At the ML-r2SCAN+U level, Ba₂CoGe₂O₇ (C2/c, no. 15) (temp. 300 K) shows a frequency below which heat is carried (50%) of 41.4 cm-1.